Values estimated by a neural network for known or invented materials (not first-principles results).

W(110)/TaN-ended ε-TaN-type TaN(112̄1) interface
functional: ML-r2SCAN+rVV10
remark: this method failed a lab check
work of separation: 4.02 J/m²

Cu(001)/Pt₂Si(100) interface
functional: ML-r2SCAN+rVV10
remark: this method failed a lab check
work of separation: 3.22 J/m²

Ti(0001) on Cu2O(111) (cuprite structure)
functional: ML-r2SCAN+rVV10
remark: this method failed a lab check
work of separation: 4.95 J/m²

CuPd(110)/Li₃PO₄(010) interface
functional: ML-r2SCAN+rVV10
remark: this method failed a lab check
work of separation: 0.70 J/m²

Rh(111) on NiSi2(110) (fluorite structure)
functional: ML-r2SCAN+rVV10
remark: this method failed a lab check
work of separation: 4.61 J/m²

Co(0001)/Mo₂B(101) interface
functional: ML-r2SCAN+rVV10
remark: this method failed a lab check
work of separation: 4.59 J/m²

TiN(001)/RuO₂(100) interface
functional: ML-r2SCAN+rVV10
remark: this method failed a lab check
work of separation: 2.67 J/m²

Ni(001)/Sc-ended ScB₂(112̄1) interface
functional: ML-r2SCAN+rVV10
remark: this method failed a lab check
work of separation: 3.34 J/m²

CoAl(110)/CaTiO₃(001) interface
functional: ML-r2SCAN+rVV10
remark: this method failed a lab check
work of separation: 1.30 J/m²

TiAl(101)/ZrSiO₄(101) interface
functional: ML-r2SCAN+rVV10
remark: this method failed a lab check
work of separation: 1.59 J/m²

Co(0001)/LiGaO₂(010) interface
functional: ML-r2SCAN+rVV10
remark: this method failed a lab check
work of separation: 1.55 J/m²

Au(001)/Na₂O(111) interface
functional: ML-r2SCAN+rVV10
remark: this method failed a lab check
work of separation: 0.69 J/m²

RuAl(110) on BaWO4(001) (scheelite structure)
functional: ML-r2SCAN+rVV10
remark: this method failed a lab check
work of separation: 0.80 J/m²

Au(001)/CaWO₄(001) interface
functional: ML-r2SCAN+rVV10
remark: this method failed a lab check
work of separation: 0.46 J/m²

Zn(0001) on W-ended W2B(001) (CuAl2 structure)
functional: ML-r2SCAN+rVV10
remark: this method failed a lab check
work of separation: 3.31 J/m²

Pt₃Sn(111)/4H-type SiC(112̄0) interface
functional: ML-r2SCAN+rVV10
remark: this method failed a lab check
work of separation: 3.04 J/m²

Pb(001)/CeO₂(111) interface
functional: ML-r2SCAN+rVV10
remark: this method failed a lab check
work of separation: 0.60 J/m²

Ru(0001)/Ta-ended TaB₂(0001) interface
functional: ML-r2SCAN+rVV10
remark: this method failed a lab check
work of separation: 6.18 J/m²

Al₃Sc(111)/C-ended WC(0001) interface
functional: ML-r2SCAN+rVV10
remark: this method failed a lab check
work of separation: 5.41 J/m²

Sn(100)/Si-ended RuSi(111) interface
functional: ML-r2SCAN+rVV10
remark: this method failed a lab check
work of separation: 1.74 J/m²

Ir(111) on Nb2C(01−11) (anti-CdI2 structure)
functional: ML-r2SCAN+rVV10
remark: this method failed a lab check
work of separation: 4.82 J/m²

Al(111)/CaMoO₄(001) interface
functional: ML-r2SCAN+rVV10
remark: this method failed a lab check
work of separation: 0.78 J/m²

Mg(0001)/CaTiO₃(100) interface
functional: ML-r2SCAN+rVV10
remark: this method failed a lab check
work of separation: 1.10 J/m²

Pt₃Sn(111)/HfC(001) interface
functional: ML-r2SCAN+rVV10
remark: this method failed a lab check
work of separation: 2.66 J/m²